Machine-learning estimates, not calculations

Crystal	Method	Remark	Work of separation [J/m^2]
GaSe (0001) [P-6m2]/NiBr<sub>2</sub> (0001) [R-3m] interface	estimated r2SCAN+rVV10	-	0.3
TiN (001)/W-terminated W<sub>2</sub>B (001) (CuAl2 structure) stack	estimated r2SCAN+rVV10	this method has passed no lab check, and failed one on pairs that react	3.2
MgF<sub>2</sub> (101) [P4<sub>2</sub>/mnm]/SrSb<sub>2</sub>O<sub>6</sub> (11-20) [P-31m] interface	estimated r2SCAN+rVV10	-	1
Y<sub>2</sub>GeO<sub>5</sub> (10-1) [C2/c]/ZrO<sub>2</sub> (11-1) [P2<sub>1</sub>/c] interface	estimated r2SCAN+rVV10	-	1.7
VNi<sub>3</sub> (101) [I4/mmm]/CaGe<sub>2</sub>O<sub>5</sub> (010) [P-1] interface	estimated r2SCAN+rVV10	this method failed a lab check: work of separation	2.3